Surrogate-model predictions

| formula | theory | remark | separation work [J/m²] |
|---|---|---|---|
| TiAl(001)/CoGa3(100) | estimated r2SCAN+rVV10 | - | 4.44 |
| RbSmSe2(10-14)/BiTaO4(100) | estimated r2SCAN+rVV10 | - | 0.92 |
| Cmcm Nb2B3(111) on I4/mmm TiAl3(101) | estimated r2SCAN+rVV10 | - | 3.54 |
| VN(100)/CuAl(001) | estimated r2SCAN+rVV10 | - | 2.22 |
| SrHg(110)/Sn(101) | estimated r2SCAN+rVV10 | - | 1.34 |
| Mo2N(001)/PtSi(100) | estimated r2SCAN+rVV10 | - | 3.15 |
| tetragonal MoO2(100)/LaRh2(110) | estimated r2SCAN+rVV10 | - | 2.29 |
| ScAl3(111)/NaBr(100) | estimated r2SCAN+rVV10 | this method failed a lab check: work of separation | 0.32 |